Properties predicted by machine learning for possibly hypothetical materials

ML-r2SCAN, against HSE06's band edges run on InGa3O6 [P-1], interstitial Co finished: deepest defect energy level (above the VBM or below the CBM, whichever is closer) = 1.60 eV
ML-r2SCAN+rVV10, against HSE06's band edges run on GaIn3Sb4 [P-43m], point defect Cl(i) finished: deepest defect energy level (above the VBM or below the CBM, whichever is closer) = 0.100 eV
ML-r2SCAN, against HSE06's band edges run on CdO6TeTl2 [P21/c], point defect N(O) finished: deepest defect energy level (above the VBM or below the CBM, whichever is closer) = 1.27 eV
ML-r2SCAN, against HSE06's band edges run on ScWN3 [C2/c], Ca on Sc's site finished: deepest defect energy level (above the VBM or below the CBM, whichever is closer) = 0.55 eV